Machine-learning estimates for known or invented materials (not calculations)

ML-r2SCAN+rVV10 predicts that BaZnSb2 (Pnma) has a bulk modulus of 40.9 GPa.

ML-DFT (r2SCAN) gives tetragonal PdN2Pt9 (P4/mmm) a bulk modulus of 251 GPa.

ML-r2SCAN+rVV10 gives Nb4SbAuSe8 (C2/c) a bulk modulus of 62 GPa.

ML-DFT (r2SCAN) predicts that Na2Cu3F12 (P-1) has a bulk modulus of 35.8 GPa.

ML-DFT (r2SCAN) predicts that trigonal Ni2CuAl3 (P-3m1) has a bulk modulus of 165 GPa.

ML-r2SCAN+U predicts that tetragonal SrFeO4 (I4_1/a) has a bulk modulus of 77 GPa.

ML-DFT (r2SCAN) predicts that Li2Mn2GaTe5 (C2) has a bulk modulus of 29.3 GPa.

ML-DFT (r2SCAN) predicts that hexagonal SrCaPt8B2 (P6/mmm) has a bulk modulus of 176 GPa.

ML-DFT (r2SCAN) predicts that Ni4SnPdN2 (Cmme) has a bulk modulus of 191 GPa.

ML-DFT (r2SCAN) gives trigonal Nb9Sc (P-3m1) a bulk modulus of 152 GPa.

ML-DFT (r2SCAN) predicts that monoclinic Mg3Zn2Al4 (C2/m) has a bulk modulus of 65 GPa.

ML-r2SCAN+rVV10 gives BaBiCo (Cmmm) a bulk modulus of 36.9 GPa.